1. amorphous As71Y23Ti6 oxynitride with 38% N: ML-DFT (r2SCAN) (remark: a learned potential made the glass) estimated Eg including tail states 2.32 eV
2. ZrVSi on AlGaN2(10-10): ML-DFT (r2SCAN) interface energy per unit area 0.90 J/m²
3. hexagonal CaO₃Pt(101̄2) surface in P6₃mc, no. 186, from the bulk band edges: ML-DFT (r2SCAN) IP 5.78 eV
4. interface between a-Ta₀.₉Tb₀.₁O₁.₆ and InGaAs₂: ML-r2SCAN with hybrid band edges, after melting in r2SCAN (remark: this method failed a lab check; 4f levels left out) ΔEc (Ta₀.₉Tb₀.₁O₁.₆ minus InGaAs₂) 2.10 eV
5. cubic MgSe in Fm3̄m, no. 225, Mg-site Fe (FeMg): ML-r2SCAN with HSE06 band edges (remark: further charges may be stable) acceptor ionization energy (-/0) 2.56 eV
6. praseodymium oxysulfide (011̄1) [P3̄m1]/InSiTe₃(0001) [P3̄1m]: ML-r2SCAN+rVV10 with HSE06 band edges (remark: 4f levels left out) valence-band offset (Pr₂O₂S minus InSiTe₃) -0.32 eV
7. monoclinic AlSi₃₁Ti₁₆ in C2, no. 5, neutral Al monovacancy (VAl), Al-rich: ML-DFT (r2SCAN) formation energy 1.71 eV
8. amorphous P₀.₇₇Pb₀.₁₆Ba₀.₀₇O₂.₁₆: ML-r2SCAN+rVV10 (remark: a learned potential made the glass) mass per unit volume 3.69 g/cc
9. GaAs₁₋ₓSbₓ (x = 0.3125)–In₀.₈₇₅Al₀.₁₂₅As₀.₁₈₇₅P₀.₈₁₂₅ heterointerface, (001) orientation, at the in-plane lattice constant of InP: ML-HSE06+SOC (remark: this method failed a lab check) conduction-band offset (In₀.₈₇₅Al₀.₁₂₅As₀.₁₈₇₅P₀.₈₁₂₅ minus GaAs₀.₆₈₇₅Sb₀.₃₁₂₅) 0.08 eV
10. Sr0.5Pb0.5HfO3/BaSnO3 on SrSnO3(001): an ML model of a dielectric-dependent hybrid+SOC (remark: this method failed a lab check) conduction-band offset (BaSnO₃ minus Sr₀.₅Pb₀.₅HfO₃) -2.21 eV
11. orthorhombic Ca₃NiPa₂ in Pnma, no. 62: ML-DFT (r2SCAN) plasma frequency 1.24 eV
12. orthorhombic FFrNa₂Se(100) surface in Pna2₁, no. 33: ML-DFT (r2SCAN) IP 3.02 eV
13. monoclinic Ni₄O₈OsZn in Cm, no. 8: ML-DFT (r2SCAN) estimated energy band gap 0.08 eV
14. rhombohedral GeS₄SiZn₄ in R3m, no. 160: ML-DFT (r2SCAN) formation energy per atom -0.69 eV/atom
15. amorphous Ga₀.₇₄Si₀.₁₅P₀.₁₁O₁.₆₈: ML-r2SCAN+rVV10 (remark: a learned potential made the glass) ΔEf -2.21 eV/atom
16. hexagonal K₆NiSe₄(101̄0) surface in P6₃mc, no. 186, from the bulk band edges: ML-r2SCAN+rVV10 IP 2.43 eV
17. niobium(110)/1L-Bi₂Te₃ contact: ML-r2SCAN+rVV10 with HSE06 band edges (remark: this method failed a lab check) Schottky barrier Φn -0.62 eV
18. orthorhombic Mn₂O₃Zn in Imm2, no. 44: ML-hybrid DFT (HSE06) clamped-ion dielectric permittivity ε(∞) 3.98
19. tetragonal IrLa₂Ni₃Sb₄(001) surface in P4̄m2, no. 115: ML-DFT (r2SCAN) surface energy σ 1.01 J/m²
20. rhombohedral MoN₂₈Si₁₄W₆ in R3, no. 146, W monovacancy (VW): ML-r2SCAN with HSE06 band edges (remark: further charges may be stable) (0/+) charge transition level above the VBM 0.65 eV
21. monoclinic AuO₁₀SnZr₃ in Pm, no. 6, at T = 300 K: ML-DFT (r2SCAN) phonon thermal conductivity of the isotopically pure crystal 6.1 W/(m K)
22. rhodium monotelluride (101̄0) [P6₃/mmc]/bismuth vanadate (110) [C2/c] interface, lattice match 2: ML-r2SCAN+rVV10 (remark: this method failed a lab check) W_sep 0.32 J/m²
23. orthorhombic Ba₂MoO₅ in Pna2₁, no. 33: ML-DFT (r2SCAN) shear modulus 34.7 GPa
24. P-4m2 HgCdTe2(100) [zincblende (110)] on P41212 SiO2(001): ML-r2SCAN+rVV10 with HSE06 band edges valence-band offset (HgCdTe₂ minus SiO₂) 3.65 eV
25. PbSn3As4 in Cmmm: ML-DFT (r2SCAN) bulk modulus B 70 GPa
26. rhombohedral C₅SbTi₆(101̄7) surface in R3m, no. 160: ML-DFT (r2SCAN) vacuum work function 4.05 eV
27. zirconia(001) [P4₂/nmc]/barium tungstate (001) [I4₁/a] interface: ML-r2SCAN+rVV10 (remark: this method failed a lab check) W_sep 1.38 J/m²
28. tetragonal As₂MgZn₂ in I4₁/acd, no. 142: ML-r2SCAN+rVV10 hole effective mass 0.49 m_0
29. orthorhombic AcInPd(101) surface in Pnma, no. 62: an ML model of the study of adsorption in HSE06 (starting from r2SCAN's structures) ΔE_ads(CO) at the HSE06 level -1.20 eV
30. amorphous Sn21Se79: ML-r2SCAN+rVV10 (remark: a learned potential made the glass) ΔEf -0.13 eV/atom
31. GaTa2F11 in Ibam: ML-DFT (r2SCAN) average electron effective mass 3.8 m_0
32. Be3Cu4GeP2 in Imm2, Ge and Cu on each other's sites, charge: 0: ML-DFT (r2SCAN) swap energy ΔE_swap for two nearby atoms 1.27 eV